Machine-learning estimates, not calculations

formula & symmetry & case & functional & result \\
\hline
argutite (GeO2) & - & O_Ge-O_Ge pair & surrogate HSE06 & fixed-charge binding energy for O_Ge(+1) + O_Ge(+2) → O_Ge–O_Ge(+3) 1.39 eV \\
tetragonal SrTiO3 & I4/mcm & substitutional Mg on the Ti site with the C-on-O substitution as its nearest neighbour & ML-predicted HSE06 & pair binding energy (C_O(+6) + Mg_Ti(-2) → C_O–Mg_Ti(+4)) 1.15 eV \\
diamond (C) & - & nearest-neighbour pair of Be at a site normally held by C and the Na interstitial & ML-HSE06 & binding energy associated with Be_C(0) + Na_i(+1) → Be_C–Na_i(+1) 1.81 eV \\
β-Ga2O3 & - & substitutional Sr on the Ga site next to the H_i defect & ML-predicted HSE06 & binding energy at E_F = the host's own trapped hole's level 0.13 eV \\